| Compound | Functional | Remark | Ev(film) - Ev(substrate) [eV] |
|---|---|---|---|
| Ag2BaGeS4(110) [I-42m]/GeTe(110) [Fm-3m] heterointerface | ML-r²SCAN+rVV10 with HSE06 band edges | - | -0.63 |
| FeSe2(010) [Pnnm]/AlInP2(100) [P-4m2] [zincblende (110)] heterointerface | ML-r²SCAN+rVV10 with HSE06 band edges | - | 0.48 |
| PbTiO3(110) [Pm-3m]/La4Ti3O12(0001) [R-3] heterointerface | ML-r²SCAN+rVV10 with HSE06 band edges | - | 0.89 |
| SiO2(100) [P41212]/Pb2ZrTiO6(100) [I4mm] [perovskite (110)] heterointerface | ML-r²SCAN+rVV10 with HSE06 band edges | - | -2.13 |
| LaSF(001) [P4/nmm]/LaGaO3(001) [Pnma] heterointerface, coincidence cell 2 | ML-r²SCAN+rVV10 with HSE06 band edges | - | 1.25 |
| I-42m Cu2ZnGeS4(001) on R-3m NaErS2(10-14) | ML-r²SCAN+rVV10 with HSE06 band edges | 4f levels left out | 0.91 |
| P4/nmm PrOBr(001) on P-43m Cu3TaTe4(100) | ML-r²SCAN+rVV10 with HSE06 band edges | 4f levels left out | -2.97 |
| RbCl(100) [Fm-3m]/RbHoSe2(0001) [R-3m] heterointerface, coincidence cell 2 | ML-r²SCAN+rVV10 with HSE06 band edges | 4f levels left out | -3.89 |